ML-r2SCAN+rVV10 predicts that amorphous Zn69Sb31 oxide (remark: a learned potential made the glass) has a mass density (ρ) of 5.89 g/cm^3.
ML-r2SCAN+rVV10 predicts that amorphous Al74Pt26 oxynitride with 16% N (remark: a learned potential made the glass) has a mass density (ρ) of 5.09 g/cm^3.
ML-r2SCAN+rVV10 gives amorphous Ta11Al7Se76S6 (remark: a learned potential made the glass) a mass density (ρ) of 4.64 g/cm^3.
ML-r2SCAN+rVV10 gives glassy Nb0.77Ba0.12Si0.11O2.265 (remark: a learned potential made the glass) a mass density (ρ) of 4.26 g/cm^3.